Approximate values from a learned model (not calculations):

Task: estimate the ML-DFT-HSE06 result for PbCs2Te2 in Cm.
Answer: predicted bandgap 1.76 eV